Estimated by a model fitted to DFT

Crystal; Case; Method; Remark; Location of ε(+1/0) above the valence band edge [eV]
4H-SiC; complex of nitrogen on the silicon site and a hydrogen atom at an interstitial site; ML-predicted HSE06; shallow levels aren't counted; 1.08